Surrogate-model predictions

Q: What does ML-r2SCAN+rVV10 give for W (100) [Pm-3n] on Ti2AlN (0001) [P6_3/mmc]?
A: The work of separation W_sep is 5.7 J m⁻².

Task: estimate the ML-r2SCAN+rVV10 result for Tb (10-10) [P6_3/mmc] on CrB4 (101) [Pnnm].
Answer: work of separation W_sep 3.8 J m⁻²

Task: estimate the ML-r2SCAN+rVV10 result for CaS (100) [Fm-3m] on MgS (100) [Fm-3m].
Answer: work of separation W_sep 0.4 J m⁻²

Task: estimate the ML-r2SCAN+rVV10 result for NbTe4 (100) [P4/mcc] on SrZrN2 (10-14) [R-3m] (remark: this method failed a lab check: work of separation).
Answer: work of separation W_sep 0.8 J m⁻²

Q: What does ML-r2SCAN+rVV10 give for the Co (0001)/Ti-ended Ti2AlN (0001) (211 MAX type) interface (remark: this method has passed no lab check, and failed one on pairs that react)?
A: The work of separation W_sep is 5.3 J m⁻².

Task: estimate the ML-r2SCAN+rVV10 result for Co (100) [Fm-3m] on Sr2TiO4 (001) [I4/mmm] (remark: this method failed a lab check: work of separation).
Answer: work of separation W_sep 0.6 J m⁻²

Task: estimate the ML-r2SCAN+rVV10 result for ScPt (110) [Pm-3m] on Dy2O2Te (103) [I4/mmm] (remark: this method failed a lab check: work of separation).
Answer: work of separation W_sep 1.5 J m⁻²

Task: estimate the ML-r2SCAN+rVV10 result for the Fe (110)/Pd2Si (11−21) (Fe2P type) interface (remark: this method has passed no lab check, and failed one on pairs that react).
Answer: work of separation W_sep 3.9 J m⁻²

Q: What does ML-r2SCAN+rVV10 give for MnPt (101) [P4/mmm] on SrAl4O7 (100) [C2/c] (remark: this method failed a lab check: work of separation)?
A: The work of separation W_sep is 0.9 J m⁻².

Q: What does ML-r2SCAN+rVV10 give for Cmce Bi2TeO6(010) on Fm-3m Na2O(110)?
A: The work of separation W_sep is 1.4 J m⁻².

Task: estimate the ML-r2SCAN+rVV10 result for ScSb (100) [Fm-3m] on BaSnO3 (100) [Pm-3m] (remark: this method failed a lab check: work of separation).
Answer: work of separation W_sep 1.6 J m⁻²

Q: What does ML-r2SCAN+rVV10 give for Ni3N (0001) [P6_322] on InSe (0001) [R3m] (remark: this method failed a lab check: work of separation)?
A: The work of separation W_sep is 1.2 J m⁻².

Q: What does ML-r2SCAN+rVV10 give for CeO2 (111) [Fm-3m] on CuInS2 (110) [I-42d]?
A: The work of separation W_sep is 0.7 J m⁻².

Task: estimate the ML-r2SCAN+rVV10 result for R-3m Bi(0001) on Fm-3m AgBr(110) (remark: this method failed a lab check: work of separation).
Answer: work of separation W_sep 0.5 J m⁻²

Task: estimate the ML-r2SCAN+rVV10 result for Im-3m W(111) on Fm-3m Ir(110).
Answer: work of separation W_sep 6.9 J m⁻²

Task: estimate the ML-r2SCAN+rVV10 result for the Ta (110)/TeO2 (101) (paratellurite type) interface (remark: this method failed a lab check: a work of adhesion's change between two substrates).
Answer: work of separation W_sep 3.6 J m⁻²

Q: What does ML-r2SCAN+rVV10 give for NbSb2 (001) [C2/m] on Ba3MgNb2O9 (11-20) [P-3m1] (remark: this method failed a lab check: work of separation)?
A: The work of separation W_sep is 1.6 J m⁻².

Task: estimate the ML-r2SCAN+rVV10 result for PtS2 (0001) [P-3m1] on SrAl4O7 (100) [C2/c].
Answer: work of separation W_sep 0.3 J m⁻²

Task: estimate the ML-r2SCAN+rVV10 result for PdCoO2 (0001) [R-3m] on LaH2 (111) [Fm-3m].
Answer: work of separation W_sep 4.9 J m⁻²

Q: What does ML-r2SCAN+rVV10 give for Nb (110) [Im-3m] on NbIr (100) [P4/mmm]?
A: The work of separation W_sep is 5.4 J m⁻².

Q: What does ML-r2SCAN+rVV10 give for VIr3 (100) [Pm-3m] on ScPt (110) [Pm-3m]?
A: The work of separation W_sep is 4.4 J m⁻².

Q: What does ML-r2SCAN+rVV10 give for Pd7Se2 (10-1) [P2_1/c] on ZnGa2S4 (100) [I-4] (remark: this method failed a lab check: work of separation)?
A: The work of separation W_sep is 1.4 J m⁻².

Task: estimate the ML-r2SCAN+rVV10 result for TaIrTe4 (001) [Pmn2_1] on Ni (111) [Fm-3m].
Answer: work of separation W_sep 1.6 J m⁻²

Task: estimate the ML-r2SCAN+rVV10 result for LaGa2 (10-11) [P6/mmm] on Zr3Al3C5 (0001) [P6_3/mmc].
Answer: work of separation W_sep 2.1 J m⁻²